Estimated by a model fitted to DFT

BaWO4 (112)/Sb2S3 (101); ML-estimated r2SCAN+rVV10; work per unit area to separate the interface into two free surfaces: 0.43 J m-2
HgCdO2 (11-1)/MgNb2O6 (010); ML-estimated r2SCAN+rVV10; work per unit area to separate the interface into two free surfaces: 1.12 J m-2
Nb3Sn (111)/Ge2Sb2Te5 (0001); ML-estimated r2SCAN+rVV10 (remark: this method failed a lab check: work of separation); work per unit area to separate the interface into two free surfaces: 2.3 J m-2
I4/mmm Ba2ZrO4(110) on P4/n SrBr2(110); ML-estimated r2SCAN+rVV10; work per unit area to separate the interface into two free surfaces: 0.76 J m-2
P63/mmc Mg(10-10) on I4/mmm MoSi2(001); ML-estimated r2SCAN+rVV10; work per unit area to separate the interface into two free surfaces: 2.13 J m-2
BaPd (010)/Zr2Ni (110); ML-estimated r2SCAN+rVV10; work per unit area to separate the interface into two free surfaces: 1.66 J m-2
Sr (001)/fluorite-structured ThO2 (110) interface; ML-estimated r2SCAN+rVV10 (remark: this method failed a lab check: a work of adhesion's change between two substrates); reversible work per unit area to separate the interface into two free surfaces: 0.92 J m-2
RuAl (110)/B-terminated CuAl2-structured Ta2B (001) interface; ML-estimated r2SCAN+rVV10 (remark: this method has passed no lab check, and failed one on pairs that react); reversible work per unit area to separate the interface into two free surfaces: 4.66 J m-2
I4/mmm Sr4As2O(001) on Fm-3m SrCl2(110); ML-estimated r2SCAN+rVV10; work per unit area to separate the interface into two free surfaces: 0.76 J m-2
monoclinic MoO2 (10-1)/Mo2B (101); ML-estimated r2SCAN+rVV10; work per unit area to separate the interface into two free surfaces: 2.93 J m-2
Ni (001)/SiO2 (111) (α-cristobalite type) interface; ML-estimated r2SCAN+rVV10 (remark: this method failed a lab check: a work of adhesion's change between two substrates); reversible work per unit area to separate the interface into two free surfaces: 1.09 J m-2
fcc Co (111)/CoAl (110); ML-estimated r2SCAN+rVV10; work per unit area to separate the interface into two free surfaces: 4.35 J m-2
CoSn2 (101)/tetragonal YSi2 (001); ML-estimated r2SCAN+rVV10; work per unit area to separate the interface into two free surfaces: 1.68 J m-2
Au(001) on MgB-ended MgB2(10−14) (aluminium diboride structure); ML-estimated r2SCAN+rVV10 (remark: this method has passed no lab check, and failed one on pairs that react); reversible work per unit area to separate the interface into two free surfaces: 2.65 J m-2
Li (110)/CuAl2-structured Ta2B (101) interface; ML-estimated r2SCAN+rVV10 (remark: this method has passed no lab check, and failed one on pairs that react); reversible work per unit area to separate the interface into two free surfaces: 2.31 J m-2
hexagonal Co (0001)/CaAgAs (0001); ML-estimated r2SCAN+rVV10 (remark: this method failed a lab check: work of separation); work per unit area to separate the interface into two free surfaces: 1.22 J m-2
V6Si5 (010)/TaSb2 (20-1); ML-estimated r2SCAN+rVV10; work per unit area to separate the interface into two free surfaces: 1.98 J m-2
Nb3Au (110)/Rh2O3 (001); ML-estimated r2SCAN+rVV10 (remark: this method failed a lab check: work of separation); work per unit area to separate the interface into two free surfaces: 5.49 J m-2
TiAl (110)/AlInN2 (110) [wurtzite (10-10)]; ML-estimated r2SCAN+rVV10 (remark: this method failed a lab check: work of separation); work per unit area to separate the interface into two free surfaces: 2.46 J m-2
Ca (110)/Pt3Si (10-1); ML-estimated r2SCAN+rVV10; work per unit area to separate the interface into two free surfaces: 3.15 J m-2
Ba (110)/B-terminated rhombohedral MoB2-structured MoB2 (0001) interface; ML-estimated r2SCAN+rVV10 (remark: this method has passed no lab check, and failed one on pairs that react); reversible work per unit area to separate the interface into two free surfaces: 2.85 J m-2
Pm-3n V3Sn(111) on Cmcm TiSi2(010); ML-estimated r2SCAN+rVV10; work per unit area to separate the interface into two free surfaces: 3.91 J m-2
Fm-3m ThSe(100) on Pm-3m CoAl(110); ML-estimated r2SCAN+rVV10; work per unit area to separate the interface into two free surfaces: 2.59 J m-2
Fm-3m NiSi2(110) on P42/mnm ZnF2(100); ML-estimated r2SCAN+rVV10 (remark: this method failed a lab check: work of separation); work per unit area to separate the interface into two free surfaces: 0.37 J m-2
V3Ge (110)/YOF (0001); ML-estimated r2SCAN+rVV10 (remark: this method failed a lab check: work of separation); work per unit area to separate the interface into two free surfaces: 0.98 J m-2
P42/mnm TaO2(110) on P63/mmc Tb(10-10); ML-estimated r2SCAN+rVV10; work per unit area to separate the interface into two free surfaces: 3.29 J m-2
Pt2B (10-10)/Sr3BiN (110); ML-estimated r2SCAN+rVV10 (remark: this method failed a lab check: work of separation); work per unit area to separate the interface into two free surfaces: 1.41 J m-2
Pm-3m TbHg(100) on Fm-3m Au(111); ML-estimated r2SCAN+rVV10; work per unit area to separate the interface into two free surfaces: 3.2 J m-2
P63/mcm Ti5Si3(0001) on C2/m TaTe2(20-1); ML-estimated r2SCAN+rVV10; work per unit area to separate the interface into two free surfaces: 1.94 J m-2
NaCl (110)/tetragonal ZrO2 (100); ML-estimated r2SCAN+rVV10; work per unit area to separate the interface into two free surfaces: 0.55 J m-2
P-3m1 MgI2(01-11) on Fm-3m Mg2Sn(110); ML-estimated r2SCAN+rVV10; work per unit area to separate the interface into two free surfaces: 0.29 J m-2
Mo3Ge (110)/KAlF4 (001); ML-estimated r2SCAN+rVV10 (remark: this method failed a lab check: work of separation); work per unit area to separate the interface into two free surfaces: 0.31 J m-2